Machine-learning estimates

ML-r2SCAN+rVV10 on a learned potential's paths predicts that F vacancy (V_F) diffusion in magnesium niobium fluoride MgNb2F12 [P-1] (ion charge: -1, path: the easiest) has an activation barrier for hopping of 0.49 eV.
ML-r2SCAN on a learned potential's paths predicts that N vacancy (V_N) diffusion in Cr1 Mg2 N4 S1 Zn2 [C2] (ion charge: -3, path: the easiest) has an activation barrier for hopping of 1.31 eV.